Machine-learning estimates, not calculations

estimated r²SCAN+rVV10 run on Fm-3m NbC(100)/P4/mmm CuAu(101) interface finished: work of separation = 1.99 J/m^2